Calculated results with some random noise added

Q: What does approximate hybrid DFT (HSE06) give for the Sc_Hf–Ti_Hf center in polar orthorhombic hafnia [Pca2₁]?
A: The binding energy for neutral defects (positive means attraction) is -0.22 eV.